Estimates, from a fitted model

Table. ML-estimated band gap [eV].
Cu1.7Ag0.3ZnSnSe4 is 1.00
FeAg2GeS4 is 1.91
Ba2GaOsO6 (barium gallium osmium oxide) is 1.31
Mg0.91Ni0.09O (magnesium nickel oxide) is 5.12
Al2FeSe0.19O3.81 is 2.93
BiLiSeO is 1.03
W2Cs2Se2O11 is 3.75
Cd3HgTe4 is 0.77